| Crystal | Functional | Remark | Result |
|---|---|---|---|
| InxAl1−xP (x = 0.5625)/In0.375Al0.3125Ga0.3125P heterojunction (substrate: GaAs(001)) | ML-HSE06 + spin-orbit coupling | this method failed a lab check | CBO (In0.375Al0.3125Ga0.3125P − In0.5625Al0.4375P) 0.0 eV |
| RbI(110)/GeS(100) interface, lattice match 2 | ML-r2SCAN+rVV10 with HSE06 band edges | - | VBO (RbI − GeS) -1.1 eV |